Properties predicted by machine learning for real and hypothetical materials.

When monolayer SnS on Al(111) is calculated with ML-r2SCAN+rVV10, the unrelaxed interfacial cleavage energy is 0.5 J/m^2.
We ran ML-r2SCAN+rVV10 on ML MoSSe (S side down) in contact with In (001) and found that its unrelaxed interfacial cleavage energy is 0.5 J/m^2.
When monolayer GeS on Rh(110) is calculated with ML-r2SCAN+rVV10, the unrelaxed interfacial cleavage energy is 4.4 J/m^2.
When ML PbI2 in contact with Fe (110) is calculated with ML-r2SCAN+rVV10, the unrelaxed interfacial cleavage energy is 1.3 J/m^2.
We ran ML-r2SCAN+rVV10 on ML MoSSe (Se side down) in contact with Cu3Au (111) and found that its unrelaxed interfacial cleavage energy is 0.7 J/m^2.
We ran ML-r2SCAN+rVV10 on ML BiOCl in contact with Au (110) and found that its unrelaxed interfacial cleavage energy is 0.4 J/m^2.
When ML TiS3 in contact with Ru (11-20) is calculated with ML-r2SCAN+rVV10, the unrelaxed interfacial cleavage energy is 5.1 J/m^2.
We ran ML-r2SCAN+rVV10 on ML α-In2Se3 (tetrahedral In down) in contact with TaS2 and found that its unrelaxed interfacial cleavage energy is 0.3 J/m^2.